(100)-oriented Sr12Ga14O33 surface (space group I-4); ML-r²SCAN; IP: 5.1 eV
SrGe3Se4 (space group R-3m), (01-15) surface; ML-r²SCAN; IP: 4.2 eV
(110)-oriented MgMnTe2 surface (space group Pna2_1); ML-r²SCAN; IP: 5.8 eV
Fe2InO4 (space group Cm), (001) surface; ML-r2SCAN+U; IP: 5.0 eV